Neither calculated nor measured, every value below is a machine-learned model's estimate of what the named method would find. Some random noise has been added.

Using ML-estimated HSE06, we find that the binding energy E<sub>b</sub> (positive means attraction) for neutral defects for the V<sub>O</sub>–Mo<sub>i</sub> pair in rutile titanium(IV) oxide (P4<sub>2</sub>/mnm) is -0.12 eV.
ML-estimated HSE06 E_bind for neutral pair from neutral constituents (energy released on pairing) for the iron-nitrogen pair (Fe_i–N_O) in α-quartz germanium dioxide: 4.1 eV.
The ML-estimated HSE06 pairing energy (neutral pair from neutral constituents, positive means attraction) for Se on O's site next to interstitial B in rhombohedral LaAlO3 (R-3c) is 0.32 eV.
Within ML-estimated HSE06, the pairing energy (positive = bound) for neutral defects for the (C_O–N_O) defect complex in cuprite red copper oxide comes to -0.1 eV.
If ML-estimated HSE06 is used for the (Au_i + Nb_i) complex in cuprite Cu2O, the resulting binding energy (positive if they attract) (between neutral defects) is 2.36 eV.
Estimated binding energy (positive if they attract) (between neutral defects) for Nb on Al's site next to interstitial F in theta-Al2O3 (C2/m) (ML-estimated HSE06): 6.2 eV.
Within the ML-estimated HSE06 approximation, the association energy for neutral pair from neutral constituents (isolated defects minus complex) for F$_\text{O}$-B$_\text{i}$ in baddeleyite (O$_2$Zr) takes the value -0.5 eV.
The short answer is that the ML-estimated HSE06 pair binding energy (neutral defects, positive = bound) for an Ag interstitial defect paired with the S vacancy in 2H-molybdenum disulfide is 2.01 eV.
For a system consisting of a vacancy of Y next to interstitial Li in cubic Y2O3 (Ia-3), the ML-estimated HSE06 binding energy (positive if they attract) (between neutral defects) is 5.60 eV.
At the ML-estimated HSE06 level, the binding energy (positive if they attract) (between neutral defects) for Cd on Zr's site next to Mg on Zr's site in monoclinic ZrO2 (P21/c) is -0.74 eV.
